A fitted model's guesses for possibly hypothetical materials:

compound, symmetry, functional, Abbe number Vd
LiMgCo3Sn3H24Ir4, "P-1, no. 2", ML-r2SCAN shifted to the HSE06 gap, 8.7